| formula | symmetry | case | functional | remark | result |
|---|---|---|---|---|---|
| CaMo3O8 | P-1 | - | ML-r²SCAN | - | formation energy -2.34 eV/atom |
| AgAl2Cr3S8 | Pmn21 | - | ML-r²SCAN | without LO-TO splitting | highest zone-center phonon 443 cm-1 |
| In3SbSe3 | Pmm2 | - | ML-r²SCAN | - | electronic permittivity 8.4 |
| glassy Si0.82La0.13Al0.05O1.319N0.394 | - | - | an ML model of a learned potential | - | density 3.08 g/cm³ |
| UNi2As2 | P4/nmm | neutral nickel monovacancy, Ni-rich | ML-r2SCAN+rVV10 | - | formation energy 0.51 eV |
| glassy (SiO2)0.51(HfO2)0.49 | - | - | ML-r2SCAN with HSE06's shift | a learned potential made the glass; this method failed a lab check | estimated Tauc gap 6.01 eV |
| Na9In2N5 | P-1 | - | ML-r²SCAN | - | bulk modulus 44.3 GPa |
| interface of Mg0.4375Hg0.5625S with In0.125Al0.6875Ga0.1875As0.3125P0.6875, strained to GaAs (110) | - | - | ML-HSE06 with spin–orbit coupling | this method failed a lab check | hole barrier from the first layer into the second -0.67 eV |
| Mn2IrPt4Rh | I-4 | (1 2 0) surface plane | an ML model of the study of adsorption in HSE06 (starting from r2SCAN's structures) | - | adsorption energy of O by HSE06 0.24 eV |
| HfO2 | Pca21 | niobium substitutional on hafnium | ML-r²SCAN | further charges may be stable | transition level above valence band (0/-1) 4.17 eV |
| CuZn(110)/CaSnO3(001) (orthorhombic perovskite type) interface | - | - | ML-r2SCAN+rVV10 | this method failed a lab check | work of separation 1.43 J/m² |
| triclinic In4Sn3O12(001) on a cubic BaSnO3(100) substrate | - | - | ML-r2SCAN+rVV10 with HSE06 band edges | - | valence offset (film less substrate) -0.42 eV |